Approximate values: calculated results with some random noise added.

When a complex of yttrium-site silicon and oxygen-site nitrogen in cubic yttria (Ia-3) is treated with approximate r²SCAN, the metastable trap level Et − Ev (1-/2-) is 4.3 eV.
For a complex of oxygen-site nitrogen and oxygen-site carbon in orthorhombic hafnia (Pca2_1), the metastable trap level Et − Ev (2-/3-) expected from approximate r²SCAN is about 2.95 eV.
Q: What is the approximate HSE metastable trap level Et − Ev (1-/2-) for Sr on Hf's site in monoclinic HfO2 (P21/c)? A: about 1.26 eV.
Q: What is the approximate HSE metastable trap level Et − Ev (1+/0) for a complex of a nitrogen interstitial defect and hafnium-site niobium in monoclinic hafnia (remark: Nb_Hf–N_i can rearrange into a lower defect)? A: about 1.80 eV.
When a complex of a hydrogen interstitial defect and a gallium vacancy in monoclinic IGZO (P2/m, atomically ordered alloy) (remark: the host may rearrange around v_Ga–H_i(+1); the host may rearrange around v_Ga–H_i(0)) is treated with approximate HSE, the metastable trap level Et − Ev (1+/0) is about 1.12 eV.
The approximate HSE prediction for the metastable trap level Et − Ev (0/1-) of a complex of hafnium-site yttrium and oxygen-site fluorine in orthorhombic hafnia (Pca2_1) is about 5.6 eV.
[approximate HSE] The metastable trap level Et − Ev (0/1-) for a complex of aluminum-site magnesium and aluminum-site magnesium in rhombohedral perovskite LAO (remark: the host may rearrange around Mg_Al–Mg_Al(0)) is about 0.47 eV.
